Surrogate-model predictions

P6/mmm LaCu2(0001) on Cmcm ScGe(001); ML-r2SCAN+rVV10; separation work: 2.38 J m-2
cubic YH2 (111) with a bcc Li (111) overlayer; ML-r2SCAN+rVV10; separation work: 0.89 J m-2
rhombohedral RbHoO2 (0001) with an orthorhombic InS (101) overlayer; ML-r2SCAN+rVV10; separation work: 0.41 J m-2
tetragonal Cu2CdSiTe4 (103) with an orthorhombic Cu2SnTe3 (010) overlayer; ML-r2SCAN+rVV10 (remark: this method failed a lab check: work of separation); separation work: 0.39 J m-2